Surrogate-model predictions for possibly hypothetical materials:

With ML-r2SCAN, we obtain for VZn3 on 3C-SiC(001) an interface energy per unit area of 1.98 J m-2.
Calculations on YGa2 on AlSb(110) with ML-r2SCAN yield an interface energy per unit area of 0.47 J m-2.
With ML-r2SCAN, we obtain for the c-BN(001)/Eu interface an interface energy per unit area of 2.28 J m-2.
With ML-r2SCAN, we obtain for the BP(110)/Hf2Pd interface an interface energy per unit area of 0.63 J m-2.
Calculations on the 4H-SiC(0001)/PdZn interface with ML-r2SCAN yield an interface energy per unit area of 1.71 J m-2.
With ML-r2SCAN, we obtain for the Ge(110)/LaSi interface an interface energy per unit area of -0.41 J m-2.
With ML-r2SCAN, we obtain for NiBi2 on CdTe(001) an interface energy per unit area of 0.42 J m-2.
With ML-r2SCAN, we obtain for V3Ge on 3C-SiC(001) an interface energy per unit area of 2.12 J m-2.
Calculations on the CdTe(110)/Ti5Si3 interface with ML-r2SCAN yield an interface energy per unit area of 0.94 J m-2.
Calculations on LaPt5 on Si(111) with ML-r2SCAN yield an interface energy per unit area of -0.90 J m-2.
Calculations on PtGe on BeTe(001) with ML-r2SCAN yield an interface energy per unit area of 0.90 J m-2.
Calculations on the Ga2AsSb(001)/BaSi interface with ML-r2SCAN yield an interface energy per unit area of -0.66 J m-2.
With ML-r2SCAN, we obtain for the 6H-SiC(000-1)/ScAu interface an interface energy per unit area of 1.49 J m-2.
With ML-r2SCAN, we obtain for the ZnSe(110)/TaNi2Ga interface an interface energy per unit area of 0.97 J m-2.
Calculations on the Si(111)/Sc5Si3 interface with ML-r2SCAN yield an interface energy per unit area of 0.72 J m-2.
Calculations on NiAs2 on GaAs(001) with ML-r2SCAN yield an interface energy per unit area of 1.08 J m-2.